README: all listed values are machine-learned estimates of what the stated method would give and should not be cited as calculations or measurements. Some random noise has been added.

Turning to the Ag (001)-on-Ta2B (101) interface carrying 1.1e15 atoms/cm² of N (remark: this method has passed no lab check, and failed one on pairs that react), the surrogate r²SCAN+rVV10 relaxed separation energy per unit area amounts to about 1.5 J/m2.
Based on surrogate HSE06, the E_bind (neutral pair from neutral constituents, positive if bound) for a defect pair of selenium-site tellurium and zinc-site strontium in zinc-blende ZnSe (F-43m) is estimated at 0.1 eV.
Based on surrogate r²SCAN, the segregation energy (dopant energy at the best interface site minus that inside the semiconductor) for the Al2Ti2O7/Si (100) heterointerface hosting the Fe interstitial (remark: an idealized interface; a learned potential made the glass) is estimated at 0.2 eV.
The segregation energy per atom (most stable interface position minus a position inside the semiconductor) that surrogate r²SCAN assigns to substitutional B on the Si site at the buried interface of ScGa3-covered Si (110) (remark: an idealized interface) is -1.52 eV.
We consider a vacancy decorated with one As and two Ga on adjacent substitutional sites in diamond-cubic Ge (Fd-3m) (remark: all defects neutral), for which the surrogate HSE06 cumulative binding energy is 2.8 eV.
Evaluating the binding energy E_b (neutral pair from neutral constituents, energy released on pairing) for the F–Pt complex (F_i–Pt_Si) in silicon with surrogate HSE06 gives 1.2 eV.
The binding energy (positive if they attract) (between neutral defects) for a pair made of a Co-on-Ge substitution and Hf at an interstitial site in quartz-type GeO2, according to surrogate HSE06, is 5.31 eV.
As for Rh (001) deposited over 1.2e15 S atoms per square centimetre on LaScO3 (100) (remark: not checked against measurements), the relaxed separation work with surrogate r²SCAN comes out at about 0.2 J/m2.
In the case of Bi occupying one Ge site at the Ge (100) face beneath a layer of LaZn5 (relaxed from COD 2233312) (remark: an idealized interface), the segregation energy (final minus initial energy as the dopant leaves the semiconductor interior for the best interface site) from surrogate r²SCAN is -1.6 eV.
Note on Sᵢ–P_Si in zinc-blende SiGe (alloy in an ordered configuration): binding energy (positive if they attract) (between neutral defects) with surrogate HSE06 is about 0.9 eV.
When Hf on Si's site next to Mg on Si's site in diamond cubic Si (Fd-3m) is treated with surrogate HSE06, the pair binding energy (energy released on pairing) for neutral defects is 1.76 eV.
The surrogate HSE06 binding energy (cost of moving the two defects far apart, all species neutral) for the product of the Pt adatom falling into the Mo monovacancy in 1L-MoTe2 is 3.8 eV.
Note on the (Cr_i + S_i) complex in Si-I: Eb for neutral pair from neutral constituents (isolated defects minus complex) with surrogate HSE06 is 0.7 eV.
For the Cd-La pair (Cd_Ge–La_Ge) in α-Ge, the binding energy (positive if they attract) (between neutral defects) at the surrogate HSE06 level of theory is 1.4 eV.
Checked the surrogate r²SCAN segregation energy per dopant atom for the Ti/Si (100) interface with Zn on the Si sublattice (remark: an idealized interface) and got -1.9 eV.
Applied to Ag (111) on rock salt-type TaN (001) with O at an areal density of 10.4 nm^-2 where the two meet (remark: this method has passed no lab check, and failed one on pairs that react), surrogate r²SCAN+rVV10 gives the film-substrate work of separation (including relaxation, with the impurity remaining on the surface where it is more stable) as about 1.42 J/m2.
At the surrogate r²SCAN level, the work of separation (relaxed separated slabs minus the joined interface, per unit area, with the impurity on its preferred side) for Zn (0001) on Ti-terminated Ti5Si3 (10-11) with 9.8 O atoms per square nanometre between them (remark: not checked against measurements) is 0.3 J/m2.
